Surrogate-model predictions

crystal, method, remark, work of separation [J/m²]
Pt₂Si(112)/NiSi(001), ML-r2SCAN+rVV10, -, 2.9
hexagonal YSi₂(112̄0)/SrCaGe(001), ML-r2SCAN+rVV10, this method failed a lab check: work of separation, 1.2
NaBr(100)/RbLuSe₂(0001), ML-r2SCAN+rVV10, -, 0.2
Ru₅Si₃(100)/ErMg(110), ML-r2SCAN+rVV10, -, 3.8
Ti₂AlN(0001)/CaO₂H₂(0001), ML-r2SCAN+rVV10, this method failed a lab check: work of separation, 0.5
BaNbO₃(100)/LiCl(100), ML-r2SCAN+rVV10, this method failed a lab check: work of separation, 0.8
TiC(100)/PtGe(011), ML-r2SCAN+rVV10, -, 1.7
CuZn(110) on TaN-ended TaN(0001) (ε-TaN structure), ML-r2SCAN+rVV10, "this method has passed no lab check, and failed one on pairs that react", 2.1
CoSi(110)/RbHoSe₂(101̄4), ML-r2SCAN+rVV10, this method failed a lab check: work of separation, 0.8
R-3m RbYS2(10-14) on I41/amd CaCrO4(101), ML-r2SCAN+rVV10, -, 0.5
Ta(100)/Co₂MnGa(100), ML-r2SCAN+rVV10, -, 5.1
HoS(100)/Y₃Ge₅(011), ML-r2SCAN+rVV10, -, 1.1
P63mc MgTe(10-10) on Pnma Sr2Sn(001), ML-r2SCAN+rVV10, -, 0.8
YB₁₂(111)/CdTe(100), ML-r2SCAN+rVV10, this method failed a lab check: work of separation, 1.4
α-W(110)/Ge₂Sb₂Te₅(0001), ML-r2SCAN+rVV10, this method failed a lab check: work of separation, 1.9
ZrB₂(101̄1)/Ni₂In₃(0001), ML-r2SCAN+rVV10, -, 2.1